Machine-learning estimates, not calculations

| Crystal | Space group | Case | Method | Result |
|---|---|---|---|---|
| diamond-cubic Ge | Fd-3m | interstitial Cl next to interstitial F | ML-HSE06 | Eb (Cl_i^{1+} + F_i^{1-} -> (Cl_i-F_i)^{0}, isolated defects minus complex) 0.8 eV |
| m-HfO2 | - | molybdenum-for-hafnium substitution neighboring a zirconium-for-hafnium substitution | ML-estimated HSE06 | Eb (Mo_Hf^{0} + Zr_Hf^{0} -> (Mo_Hf-Zr_Hf)^{0}, isolated defects minus complex) -0.01 eV |
| cubic MgO | Fm-3m, no. 225 | gallium-for-magnesium substitution neighboring a chlorine interstitial defect | ML-estimated HSE06 | Eb (Ga_Mg^{1+} + Cl_i^{1+} -> (Ga_Mg-Cl_i)^{2+}, isolated defects minus complex) -0.29 eV |
| Si-I | - | chromium interstitial defect neighboring an oxygen interstitial defect | estimated HSE06 | Eb (Cr_i^{0} + O_i^{0} -> (Cr_i-O_i)^{0}, isolated defects minus complex) 0.55 eV |